KRbHfSe3 (space group Pnma) by ML-r2SCAN → bulk modulus K 22.7 GPa
YTi4In (space group P2_1/c) by ML-r2SCAN → bulk modulus K 83 GPa
AgCd2GaSe4 (space group Pmn2_1) by ML-r2SCAN+rVV10 → bulk modulus K 56 GPa
CaSb2I2 (space group R-3) by ML-r2SCAN+rVV10 → bulk modulus K 16.3 GPa
Y2TeSe2 (space group R-3m) by ML-r2SCAN → bulk modulus K 22.3 GPa
Ba3ScZn2Ni4 (space group Immm) by ML-r2SCAN → bulk modulus K 35.9 GPa
Cs2Be25Te26 (space group P-4m2) by ML-r2SCAN+rVV10 → bulk modulus K 50.6 GPa
Al3Ni8Sn2Au8 (space group P6_3mc) by ML-r2SCAN → bulk modulus K 153 GPa